Surrogate-model predictions

formula & theory & remark & W$_{sep}$ [J m⁻²] \\
\hline
Pm-3m MgAu(110) on Pm-3m TmMg(100) & estimated r²SCAN+rVV10 & - & 2.26 \\
cubic VN(100) on cubic Co$_{2}$MnSi(110) & estimated r²SCAN+rVV10 & - & 2.39 \\
tetragonal FePt(001) on scheelite-type CaWO$_{4}$(001) & estimated r²SCAN+rVV10 & this method failed a lab check: work of separation & 1.52 \\
Pm-3m LaPb3(110) on I4/mcm Nb5Ge3(110) & estimated r²SCAN+rVV10 & - & 2.34 \\
tetragonal Co$_{2}$B(211) on hexagonal TaB$_{2}$(10$\bar{1}$1) & estimated r²SCAN+rVV10 & - & 3.97 \\
Hf(0001) on MoB(112) (α-MoB structure) & estimated r²SCAN+rVV10 & this method has passed no lab check, and failed one on pairs that react & 4.53 \\
MgCu2-type ScNi$_{2}$(110) on tetragonal TaP(001) & estimated r²SCAN+rVV10 & - & 5.06 \\
hexagonal Ru$_{7}$B$_{3}$(11$\bar{2}$0) on body-centered cubic Nb(110) & estimated r²SCAN+rVV10 & - & 5.9 \\
Pm-3m Ti3AlN(110) on P63/mmc Os(0001) & estimated r²SCAN+rVV10 & - & 5.16 \\
L12-ordered CuAu$_{3}$(110) on rhombohedral MgAl$_{2}$Se$_{4}$(0001) & estimated r²SCAN+rVV10 & this method failed a lab check: work of separation & 0.55 \\
cubic LuPd(100) on orthorhombic Pd$_{3}$S(110) & estimated r²SCAN+rVV10 & - & 4.48 \\
monoclinic CoGe(100) on orthorhombic ScAlO$_{3}$(100) & estimated r²SCAN+rVV10 & this method failed a lab check: work of separation & 1.44 \\
P63/mmc C(0001) on R-3m PdCoO2(01-15) & estimated r²SCAN+rVV10 & - & 0.78 \\
orthorhombic FeAl$_{6}$(100) on cubic Pd$_{16}$S$_{7}$(110) & estimated r²SCAN+rVV10 & - & 3.63 \\
Al3Sc(111) on PtSi(210) (MnP structure) & estimated r²SCAN+rVV10 & this method has passed no lab check, and failed one on pairs that react & 2.47 \\
β-Mn-type Mo$_{3}$Al$_{2}$C(110) on SiO$_{2}$(100) (P4$_{1}$2$_{1}$2) & estimated r²SCAN+rVV10 & this method failed a lab check: work of separation & 2.93 \\